Throughout this document, values are a machine-learned model's estimates of what the named functional would produce, not calculations or measurements. Some random noise has been added.

For interstitial Cu next to interstitial Na in zinc-blende ZnSe (F-43m), we find the ML-estimated HSE binding energy (positive if they attract) (between neutral defects) to be 0.7 eV.
For reference, the ML-estimated r²SCAN segregation energy per atom (most stable interface position minus a position inside the semiconductor) for a single Sc interstitial at the interface of SiGe(001) with an overlayer of Y (remark: an idealized interface) is -1.7 eV.
ML-estimated r²SCAN dopant segregation energy (positive if the dopant prefers the semiconductor interior to every interface site) for the B_Ge substitutional defect at the buried interface of NiGa-covered Ge(001) (remark: an idealized interface): -0.7 eV.
We consider one C atom in an interstitial position at the interface of Si(111) with an overlayer of Mo3Ge (remark: an idealized interface), for which the ML-estimated r²SCAN segregation energy (final minus initial energy as the dopant leaves the semiconductor interior for the best interface site) is -2.1 eV.
Q: What is the ML-estimated r²SCAN segregation energy (energy change on moving the dopant from inside the semiconductor to its most stable interface site) for Te on a host lattice site at the interface between TiAl3 (D022) and Si(111) (remark: an idealized interface)? A: -2.29 eV.
Method: ML-estimated HSE; property: pair binding energy (energy cost of separating the pair) for neutral pair from neutral constituents; structure: the (Cu_Si + Nb_Si) complex in zircon (ZrSiO4); value: 4.77 eV.
ML-estimated HSE predicts the total complex binding energy (summed formation energies of the neutral constituents minus that of the neutral cluster) for a monovacancy with one N and two Ga substituted in its first shell in diamond-cubic germanium (No. 227) to be 3.0 eV.
Note on germanium containing a single Na interstitial attached to the vacancy-centred Mg3V cluster: interstitial detachment energy (cost of moving the added interstitial far from the cluster, all species neutral) with ML-estimated HSE is about 1.4 eV.
Question: For Cl on the O site paired with an interstitial Al atom in rutile SnO2 (P42/mnm), what is the binding energy (positive if they attract) (between neutral defects) in ML-estimated HSE? Answer: -0.65 eV.
If ML-estimated r²SCAN is used for Al(001)/TaSi2(11-21) with a sheet density of 1.0e15 H atoms per cm² between film and substrate (remark: not checked against measurements), the resulting separation energy per unit area (after relaxation, impurity kept on the side that minimizes the energy) is about 0.97 J/m².
Property: film-substrate work of separation (including relaxation, with the impurity remaining on the surface where it is more stable); system: the interface between Ag(001) and Ti-terminated Ti5Si3(0001) containing a sheet density of 8.4e14 N atoms per cm² (remark: this method has passed no lab check, and failed one on pairs that react); ML-estimated r2SCAN+rVV10 value: about 0.9 J/m².
Applied to the Pd(111)/polar orthorhombic hafnia-structured ZrO2(210) boundary decorated with Mg at a dose of 4.3e14 cm^-2 (remark: this method failed a lab check: a work of adhesion's change between two substrates), ML-estimated r2SCAN+rVV10 gives the work of adhesion (energy per area to part the interface into relaxed surfaces, leaving the impurity where the energy is lower) as 2.3 J/m².
With ML-estimated r²SCAN, the dopant segregation energy (positive if the dopant prefers the semiconductor interior to every interface site) for the Pt_i defect at the interface between IrGe and Si(111) (remark: an idealized interface) is -1.57 eV.
